Recall that the ML-estimated highest zone-centre phonon frequency of Sm2AlCoO6 is 706 cm⁻¹. Recall that the ML-estimated highest zone-centre phonon frequency of Pnma Rb2GeO3Cl2 is 1047 cm⁻¹. Recall that the ML-estimated highest zone-centre phonon frequency of Ca2KIO6 is 709 cm⁻¹. Recall that the ML-estimated highest zone-centre phonon frequency of Cs6CuCl8 is 190 cm⁻¹. Recall that the ML-estimated highest zone-centre phonon frequency of NiCrBr2 is 360 cm⁻¹.